Surrogate-model predictions

Calculations on a film of rhombohedral IrF3(10-11) on rhombohedral Ga2O3(10-11) with ML-estimated r2SCAN+rVV10 yield a work of separation of 1.43 J/m².
With ML-estimated r2SCAN+rVV10, we obtain for Ru(0001)/MgB2(10−11) (remark: this method has passed no lab check, and failed one on pairs that react) a work of separation of 4.01 J/m².
Calculations on Pm-3m ZrRh3(110) on F-43m LiZnN(110) with ML-estimated r2SCAN+rVV10 (remark: this method failed a lab check: work of separation) yield a work of separation of 2.5 J/m².
With ML-estimated r2SCAN+rVV10, we obtain for a film of orthorhombic CaAg(010) on rhombohedral PdCoO2(0001) a work of separation of 4.08 J/m².
With ML-estimated r2SCAN+rVV10, we obtain for a film of tetragonal SrS2(112) on tetragonal ThCl4(001) a work of separation of 0.53 J/m².
With ML-estimated r2SCAN+rVV10, we obtain for La(001)/B-terminated MgB2(10−14) (remark: this method has passed no lab check, and failed one on pairs that react) a work of separation of 2.65 J/m².
Calculations on P63/mmc CuS(0001) on P63/mcm Zr5Si3(10-10) with ML-estimated r2SCAN+rVV10 yield a work of separation of 4.25 J/m².
Calculations on a film of cubic MgAu(110) on cubic YPd3(100) with ML-estimated r2SCAN+rVV10 yield a work of separation of 2.75 J/m².
With ML-estimated r2SCAN+rVV10, we obtain for a film of rhombohedral PdCoO2(01-12) on tetragonal Mo3B2(201) a work of separation of 3.17 J/m².
Calculations on a film of cubic Ta(110) on cubic GaAs(111)A with ML-estimated r2SCAN+rVV10 (remark: this method failed a lab check: work of separation) yield a work of separation of 2.63 J/m².
With ML-estimated r2SCAN+rVV10, we obtain for a film of orthorhombic CuTe(001) on cubic Ac(110) a work of separation of 1.67 J/m².
With ML-estimated r2SCAN+rVV10, we obtain for a film of cubic Au(111) on tetragonal Ta2Ni(211) a work of separation of 4.16 J/m².
With ML-estimated r2SCAN+rVV10, we obtain for a film of hexagonal NbAu2(11-20) on hexagonal ZrB2(10-11) a work of separation of 3.39 J/m².
With ML-estimated r2SCAN+rVV10, we obtain for a film of orthorhombic SrSnO3(010) on cubic RuSe2(100) a work of separation of 1.36 J/m².
Calculations on a film of hexagonal BaAg5(10-10) on orthorhombic ScAlO3(100) with ML-estimated r2SCAN+rVV10 (remark: this method failed a lab check: work of separation) yield a work of separation of 1.06 J/m².
Calculations on Ti(0001) on Hf-ended HfB2(0001) (aluminium diboride structure) with ML-estimated r2SCAN+rVV10 (remark: this method has passed no lab check, and failed one on pairs that react) yield a work of separation of 4.48 J/m².
With ML-estimated r2SCAN+rVV10, we obtain for a film of cubic Cu(110) on cubic HfC(100) a work of separation of 2.45 J/m².
With ML-estimated r2SCAN+rVV10, we obtain for a film of hexagonal Be(10-11) on cubic Au(110) a work of separation of 3.05 J/m².
Calculations on Ag(001)/tetragonal zirconia-structured HfO2(001) with ML-estimated r2SCAN+rVV10 (remark: this method failed a lab check: a work of adhesion's change between two substrates) yield a work of separation of 0.69 J/m².
Calculations on a film of cubic CoAl(111) on orthorhombic YF3(101) with ML-estimated r2SCAN+rVV10 (remark: this method failed a lab check: work of separation) yield a work of separation of 0.84 J/m².
Calculations on a film of hexagonal YSi2(10-10) on cubic Ag2O(110) with ML-estimated r2SCAN+rVV10 (remark: this method failed a lab check: work of separation) yield a work of separation of 2.54 J/m².
Calculations on a film of rhombohedral BaNiF6(10-10) on tetragonal ZrO2(001) with ML-estimated r2SCAN+rVV10 yield a work of separation of 0.44 J/m².
Calculations on a film of cubic Nb(100) on tetragonal V5Si3(100) with ML-estimated r2SCAN+rVV10 yield a work of separation of 5.45 J/m².
With ML-estimated r2SCAN+rVV10, we obtain for P4/mcc NbTe4(100) on Fm-3m TiC(100) a work of separation of 0.65 J/m².
With ML-estimated r2SCAN+rVV10, we obtain for R-3m SrSn2As2(0001) on P42/nmc HfO2(001) (remark: this method failed a lab check: work of separation) a work of separation of 0.41 J/m².
With ML-estimated r2SCAN+rVV10, we obtain for a film of cubic VN(100) on cubic Fe3Al(111) a work of separation of 3.02 J/m².
Calculations on a film of hexagonal Mo2GaC(10-10) on trigonal La2O3(0001) with ML-estimated r2SCAN+rVV10 (remark: this method failed a lab check: work of separation) yield a work of separation of 0.79 J/m².
Calculations on a film of orthorhombic PtGe2(010) on cubic ZrRh3(110) with ML-estimated r2SCAN+rVV10 yield a work of separation of 3.7 J/m².
With ML-estimated r2SCAN+rVV10, we obtain for a film of tetragonal Sn(101) on rhombohedral Pt2Te3(0001) a work of separation of 0.53 J/m².
Calculations on a film of hexagonal Co(0001) on trigonal Ag2F(10-10) with ML-estimated r2SCAN+rVV10 yield a work of separation of 1.81 J/m².
Calculations on a film of orthorhombic ScGe2(010) on orthorhombic SiS2(010) with ML-estimated r2SCAN+rVV10 (remark: this method failed a lab check: work of separation) yield a work of separation of 0.73 J/m².
With ML-estimated r2SCAN+rVV10, we obtain for a film of cubic PtAl(100) on tetragonal YB4(001) a work of separation of 2.99 J/m².